Estimates for ideal, clean interfaces

Q: What does estimated r²SCAN+rVV10 give for a CaCd2Sb2(01-11)/Sr3P4(010) junction?
A: The separation work is 0.5 J m⁻².

Q: What does estimated r²SCAN+rVV10 give for an YCu5(11-21)/SmRh(111) junction?
A: The separation work is 3.2 J m⁻².

Q: What does estimated r²SCAN+rVV10 give for a ZrTe(11-20)/OsP2(010) junction (remark: this method failed a lab check: work of separation)?
A: The separation work is 1.9 J m⁻².

Q: What does estimated r²SCAN+rVV10 give for a TaS2(0001)/VNi3(001) junction?
A: The separation work is 2.5 J m⁻².

Q: What does estimated r²SCAN+rVV10 give for a Ta2GaC(0001)/HgI2(001) junction (remark: this method failed a lab check: work of separation)?
A: The separation work is 1.9 J m⁻².

Q: What does estimated r²SCAN+rVV10 give for a CaMg2As2(0001)/PbSe(111) junction?
A: The separation work is 0.8 J m⁻².

Q: What does estimated r²SCAN+rVV10 give for I4/m Zr5Te4(100) on Fm-3m YB12(110)?
A: The separation work is 1.6 J m⁻².

Q: What does estimated r²SCAN+rVV10 give for a NiSb(10-10)/Sm(0001) junction?
A: The separation work is 2.5 J m⁻².

Task: estimate the estimated r²SCAN+rVV10 result for a Ti(10-11)/Pt2B(10-10) junction.
Answer: separation work 5.3 J m⁻²

Q: What does estimated r²SCAN+rVV10 give for a Re(10-10)/CoGe2(110) junction?
A: The separation work is 4.4 J m⁻².

Task: estimate the estimated r²SCAN+rVV10 result for Fm-3m TbAs(100) on Pm-3m Mg3NF3(100) (remark: this method failed a lab check: work of separation).
Answer: separation work 1.2 J m⁻²

Q: What does estimated r²SCAN+rVV10 give for Cmc21 Ag2GeS3(100) on Fd-3m Ge(110)?
A: The separation work is 0.7 J m⁻².

Q: What does estimated r²SCAN+rVV10 give for a Sb2S3(100)/BaAu2P4(111) junction?
A: The separation work is 0.9 J m⁻².

Q: What does estimated r²SCAN+rVV10 give for a RbPrSe2(10-11)/AlGaN2(010) [wurtzite (10-10)] junction?
A: The separation work is 0.7 J m⁻².

Task: estimate the estimated r²SCAN+rVV10 result for a V3Sb(110)/YGa2(11-20) junction.
Answer: separation work 3.7 J m⁻²

Q: What does estimated r²SCAN+rVV10 give for a SiTe2(0001)/KBr(100) junction (remark: this method failed a lab check: work of separation)?
A: The separation work is 0.2 J m⁻².